{"compound": "Cs1 Ga1 Se3", "space_group": "#148", "system": "substitutional Ba on the Cs site, growth conditions giving the lowest defect formation energy", "method": "ML-r²SCAN+rVV10 with HSE06 band edges", "remark": "further charges may be stable", "midgap formation energy [eV]": 0.86}
{"compound": "BS", "space_group": "R-3m", "system": "Cl on S's site, in the growth that favours it most", "method": "ML-r²SCAN+rVV10 with HSE06 band edges", "remark": "further charges may be stable", "midgap formation energy [eV]": 3.18}
{"compound": "WO3 (tungstia)", "space_group": "#146", "system": "substitutional Lu on the O site", "method": "an ML model of the study of a defect (r²SCAN, against HSE06's band edges)", "remark": "further charges may be stable", "E_f(defect) at EF = (EV + EC)/2 for the most favorable chemical potentials [eV]": -0.31}
{"compound": "LaMg3Bi3", "space_group": "R-3", "system": "Sn on Bi's site, in the growth that favours it most", "method": "ML-r²SCAN+rVV10 with HSE06 band edges", "remark": "further charges may be stable", "midgap formation energy [eV]": 0.44}
{"compound": "As2 Te1", "space_group": "#43", "system": "vacant As site, growth conditions giving the lowest defect formation energy", "method": "ML-r²SCAN+rVV10 with HSE06 band edges", "remark": "further charges may be stable", "midgap formation energy [eV]": 0.91}
{"compound": "CdP2 (cadmium diphosphide)", "space_group": "#15", "system": "substitutional B on the P site", "method": "an ML model of the study of a defect (r²SCAN, against HSE06's band edges)", "remark": "further charges may be stable", "E_f(defect) at EF = (EV + EC)/2 for the most favorable chemical potentials [eV]": 2.35}
{"compound": "CuY2AlS4", "space_group": "I-42m", "system": "Al vacancy, in the growth that favours it most", "method": "ML-r²SCAN with HSE06 band edges", "remark": "further charges may be stable", "midgap formation energy [eV]": 0.94}
{"compound": "HgIn4As4S", "space_group": "R3m", "system": "Nb on As's site, in the growth that favours it most", "method": "ML-r²SCAN+rVV10 with HSE06 band edges", "remark": "further charges may be stable", "midgap formation energy [eV]": 3.72}
{"compound": "InS (indium(II) sulfide)", "space_group": "#139", "system": "interstitial Ti atom", "method": "an ML model of the study of a defect (r²SCAN, against HSE06's band edges)", "remark": "further charges may be stable", "E_f(defect) at EF = (EV + EC)/2 for the most favorable chemical potentials [eV]": 1.80}
{"compound": "Ca4S3Se", "space_group": "P-4m2", "system": "Se vacancy, in the growth that favours it most", "method": "ML-r²SCAN with HSE06 band edges", "remark": "further charges may be stable", "midgap formation energy [eV]": -0.08}
{"compound": "As1 I1 O5", "space_group": "#9", "system": "substitutional N on the O site", "method": "an ML model of the study of a defect (r²SCAN, against HSE06's band edges)", "remark": "further charges may be stable", "E_f(defect) at EF = (EV + EC)/2 for the most favorable chemical potentials [eV]": 4.19}
{"compound": "AlP (aluminum monophosphide)", "space_group": "#216", "system": "substitutional Ge on the P site, growth conditions giving the lowest defect formation energy", "method": "ML-r²SCAN with HSE06 band edges", "remark": "further charges may be stable", "midgap formation energy [eV]": 1.18}
{"compound": "Ca1 O11 Ta4", "space_group": "#182", "system": "interstitial Mg atom", "method": "an ML model of the study of a defect (r²SCAN, against HSE06's band edges, with one trapped carrier's self-interaction removed)", "remark": "further charges may be stable", "E_f(defect) at EF = (EV + EC)/2 for the most favorable chemical potentials [eV]": -1.49}
{"compound": "GaAl4Sb5", "space_group": "Imm2", "system": "Pd on Sb's site, in the growth that favours it most", "method": "ML-r²SCAN+rVV10 with HSE06 band edges", "remark": "further charges may be stable", "midgap formation energy [eV]": 2.45}
{"compound": "O6 Rh1 Sr2 Ta1", "space_group": "#87", "system": "interstitial H atom, growth conditions giving the lowest defect formation energy", "method": "ML-r²SCAN with HSE06 band edges", "remark": "further charges may be stable", "midgap formation energy [eV]": 1.49}
{"compound": "Hf2SnO6", "space_group": "Pbcn", "system": "Nb on Hf's site", "method": "an ML model of the study of a defect (r²SCAN, against HSE06's band edges, with one trapped carrier's self-interaction removed)", "remark": "further charges may be stable", "E_f(defect) at EF = (EV + EC)/2 for the most favorable chemical potentials [eV]": 0.17}
{"compound": "Ge2 O5 Sr1", "space_group": "#64", "system": "substitutional La on the Sr site, growth conditions giving the lowest defect formation energy", "method": "ML-r²SCAN with HSE06 band edges", "remark": "further charges may be stable", "midgap formation energy [eV]": -0.79}
{"compound": "Ag2 Er1 Se4 Tb1", "space_group": "#35", "system": "substitutional Hf on the Tb site, growth conditions giving the lowest defect formation energy", "method": "ML-r²SCAN with HSE06 band edges", "remark": "further charges may be stable", "midgap formation energy [eV]": 1.08}
{"compound": "Ag2BeGeS4", "space_group": "I-4", "system": "Ge on S's site, in the growth that favours it most", "method": "ML-r²SCAN with HSE06 band edges", "remark": "further charges may be stable", "midgap formation energy [eV]": 2.44}
{"compound": "MgZnBe2Te4", "space_group": "C2221", "system": "N on Te's site, in the growth that favours it most", "method": "ML-r²SCAN+rVV10 with HSE06 band edges", "remark": "further charges may be stable", "midgap formation energy [eV]": 2.05}
{"compound": "Sr2Si (distrontium silicide)", "space_group": "#62", "system": "substitutional Ba on the Sr site, growth conditions giving the lowest defect formation energy", "method": "ML-r²SCAN with HSE06 band edges", "remark": "further charges may be stable", "midgap formation energy [eV]": 0.15}
{"compound": "RbBS3", "space_group": "P21/c", "system": "Br on S's site, in the growth that favours it most", "method": "ML-r²SCAN with HSE06 band edges", "remark": "further charges may be stable", "midgap formation energy [eV]": 1.77}
{"compound": "As1 Na2 Te3", "space_group": "#14", "system": "vacant As site, growth conditions giving the lowest defect formation energy", "method": "ML-r²SCAN+rVV10 with HSE06 band edges", "remark": "further charges may be stable", "midgap formation energy [eV]": 1.09}
{"compound": "Ca2 Dy1 Nb1 O6", "space_group": "#14", "system": "substitutional W on the Nb site, growth conditions giving the lowest defect formation energy", "method": "ML-r²SCAN with HSE06 band edges", "remark": "further charges may be stable", "midgap formation energy [eV]": -1.27}
{"compound": "Cs1 P2 Rb1 Sn2", "space_group": "#1", "system": "vacant Cs site, growth conditions giving the lowest defect formation energy", "method": "ML-r²SCAN with HSE06 band edges", "remark": "further charges may be stable", "midgap formation energy [eV]": 0.47}
{"compound": "Br6 Pb1 Pt1", "space_group": "#15", "system": "substitutional Rh on the Pt site", "method": "an ML model of the study of a defect (r²SCAN+rVV10, against HSE06's band edges)", "remark": "further charges may be stable", "E_f(defect) at EF = (EV + EC)/2 for the most favorable chemical potentials [eV]": 0.55}
{"compound": "In1 La1 O4 Sr1", "space_group": "#29", "system": "substitutional Cl on the O site, growth conditions giving the lowest defect formation energy", "method": "ML-r²SCAN with HSE06 band edges", "remark": "further charges may be stable", "midgap formation energy [eV]": 1.31}
{"compound": "S1 Se1 Si1", "space_group": "#14", "system": "interstitial K atom", "method": "an ML model of the study of a defect (r²SCAN+rVV10, against HSE06's band edges)", "remark": "further charges may be stable", "E_f(defect) at EF = (EV + EC)/2 for the most favorable chemical potentials [eV]": 1.44}
{"compound": "As2 Ba2 Ge1", "space_group": "#14", "system": "substitutional Si on the As site, growth conditions giving the lowest defect formation energy", "method": "ML-r²SCAN+rVV10 with HSE06 band edges", "remark": "further charges may be stable", "midgap formation energy [eV]": 1.40}
{"compound": "MgSeO4 (magnesium selenate)", "space_group": "#63", "system": "vacant Mg site, growth conditions giving the lowest defect formation energy", "method": "ML-r²SCAN with HSE06 band edges", "remark": "further charges may be stable", "midgap formation energy [eV]": 2.43}
{"compound": "AgSeO3F", "space_group": "P21", "system": "interstitial F, in the growth that favours it most", "method": "ML-r²SCAN with HSE06 band edges", "remark": "further charges may be stable", "midgap formation energy [eV]": 0.53}
{"compound": "Cu1 In1 S5 Zn3", "space_group": "#1", "system": "substitutional Er on the Zn site, growth conditions giving the lowest defect formation energy", "method": "ML-r²SCAN with HSE06 band edges", "remark": "further charges may be stable", "midgap formation energy [eV]": 1.15}